Machine-learned estimates follow: all values approximate what the named method would give, and none is a calculation or measurement. Some random noise has been added.

The surrogate HSE06 data give the neutral-state binding energy for Pt substituting for Zr in the first coordination shell of the Sb-on-O substitution in Hf0.5Zr0.5O2 in hafnia's polar orthorhombic form, with Hf and Zr in alternate (001) planes as 3.8 eV.
For an interstitial Cl atom and substitutional Nb on the Al site on neighbouring sites in wurtzite AlN, the surrogate HSE06 neutral-state binding energy is 3.38 eV.
Modelling TiN(001)/OsO2(110) (rutile structure) with 10.0 atoms of O per square nanometre between film and substrate (remark: this method has passed no lab check, and failed one on pairs that react) with surrogate r2SCAN+rVV10, one finds that the relaxed separation work (lower of the values for leaving the impurity on the film or on the substrate) is 2.1 J/m2.
Result for Pb(001) on Si-ended A15-type Mo3Si(110) with 1.3e15 Cl atoms per square centimetre trapped beneath the film (remark: not checked against measurements), surrogate r2SCAN level, relaxed work of separation (impurity left on the energetically preferred surface): 1.2 J/m².
According to surrogate HSE06, the total vacancy-dopant binding energy for a complex of one vacancy and one Ga and three C on adjoining lattice sites in Si (Fd-3m) (remark: all defects neutral) equals 2.9 eV.
Density functional theory with surrogate HSE06 puts the pair binding strength (energy by which the neutral pair lies below its separate neutral constituents) for the 1NN complex of an interstitial Na atom with a single S atom replacing O in wurtzite ZnO at about -0.5 eV.
Surrogate HSE06 predicts the pair stabilization energy (energy saved by combining two neutral defects into a neutral complex) for AlN containing the Mg-on-Al substitution and an interstitial Hf atom as nearest neighbours to be about 5.41 eV.
Note that the surrogate HSE06 defect-pair binding energy (all species neutral, positive for attraction) for interstitial Ru next to a vacant Si site in 3C-SiC is 9.08 eV.
Applied to Sc(0001)/B-ended aluminium diboride-type HfB2(0001) with 0.57 ML of H between film and substrate (remark: not checked against measurements), surrogate r2SCAN gives the relaxed work of separation (impurity left on the energetically preferred surface) as about 6.2 J/m2.
